Surrogate-model predictions

ML-predicted r2SCAN+rVV10 predicts that SnO2 (110) [P42/mnm] with a LaH2 (110) [Fm-3m] overlayer (remark: this method failed a lab check: work of separation) has an interface separation energy of 2.33 J m-2.

ML-predicted r2SCAN+rVV10 predicts that Os (0001) on an anatase-structured TiO2 (101) substrate (remark: this method failed a lab check: a work of adhesion's change between two substrates) has a work of interfacial separation per unit area of 1.23 J m-2.

ML-predicted r2SCAN+rVV10 gives Pm-3m YPd3(100) on Cmcm TiSi2(010) an interface separation energy of 3.96 J m-2.

ML-predicted r2SCAN+rVV10 gives NiSi2 (110) [Fm-3m] with a CoAl (110) [Pm-3m] overlayer an interface separation energy of 4.16 J m-2.